Rough figures, taken from calculations and perturbed at random.

[approximate r2SCAN] The migration barrier (within the (0 0 1) plane) for In_i migration in hexagonal La2O3 (P-3m1, No. 164, +3 charge state) (remark: The lowest form's or the saddle's largest moves, in the smaller cell and then in HSE06, add up to over 0.8 Å, so HSE06's value is less sure) is 1.30 eV.
Approximate r2SCAN migration barrier (along [0 0 1]) for Ti migration by the interstitial mechanism in Si3N4 (P63/m, β-phase, charge +2, unpaired electrons: 2): about 0.60 eV.
For a system consisting of Mo_i migration in anatase TiO2 (I4_1/amd, No. 141, +4 charge state) (remark: If the spin changes on the way, to 2 unpaired electrons, the barrier in r2SCAN could be as low as 1.45 eV; If the spin changes on the way, to 2 unpaired electrons, the barrier in HSE06 could be as low as 1.45 eV), the approximate HSE06 migration barrier (in all three dimensions) is about 1.7 eV.
Entry for vacancy-mediated calcium diffusion on the yttrium sublattice in rhombohedral YOF (R-3m, No. 166, -4 charge state) (remark: The guest and the vacancy have formal charges of one sign, so they may repel, and be kept together only by the definition): approximate r2SCAN migration barrier (within the (0 0 1) plane) = about 3.21 eV.
Density functional theory with approximate r2SCAN puts the migration barrier (in all three dimensions) for As_i migration in zinc-blende ZnTe (F-43m, No. 216, +1 charge state) at 0.6 eV.
System: Mo_i migration in wurtzite AlN (P6_3mc, No. 186, +2 charge state, unpaired electrons: 2); functional: approximate r2SCAN; migration barrier (within the (0 0 1) plane): about 2.36 eV.
This section concerns Cl_i migration in monoclinic ZrO2 (P2_1/c, No. 14, -1 charge state) (remark: The r2SCAN search in 240 sites also met a path whose top is at only about 1.1 eV), whose migration barrier (within the (1 0 0) plane) in approximate r2SCAN is about 2.28 eV.
Checked the approximate HSE06 migration barrier (in all three dimensions) for Cl_i migration in bixbyite In2O3 (Ia-3, No. 206, -1 charge state) and got about 2.09 eV.
When S_i migration in cuprite Cu2O (Pn-3m, No. 224, neutral, unpaired electrons: 2) is treated with approximate r2SCAN, the migration barrier (in all three dimensions) is about 0.7 eV.
Based on approximate HSE06, the migration barrier (in all three dimensions) for Co_i migration in rhombohedral LaAlO3 (R-3c, No. 167, neutral, unpaired electrons: 1) is estimated at 1.74 eV.
In the case of Cr_i migration in wurtzite ZnO (P6_3mc, No. 186, +3 charge state, unpaired electrons: 3), the migration barrier (within the (0 0 1) plane) from approximate HSE06 is about 1.45 eV.
At the approximate r2SCAN level, the migration barrier (within the (0 0 1) plane) for Fe_i migration in bulk 2H-WS2 (P6_3/mmc, No. 194, +1 charge state, unpaired electrons: 3) is about 0.40 eV.
